Estimates for ideal, clean interfaces

- Ce(001) on a Ni₂B(101) substrate: ML-estimated r²SCAN+rVV10 (remark: this method has passed no lab check, and failed one on pairs that react) ideal work of separation (W_sep) 3.9 J/m^2
- Fd-3m Si(100) on P-3m1 Ag2BaS2(0001): ML-estimated r²SCAN+rVV10 separation work 1 J/m^2
- Cu(100) on VNi₃(101): ML-estimated r²SCAN+rVV10 separation work 4.1 J/m^2
- I4/mmm SrGa4(101) on R-3m Ti5Al2C3(0001): ML-estimated r²SCAN+rVV10 separation work 3.3 J/m^2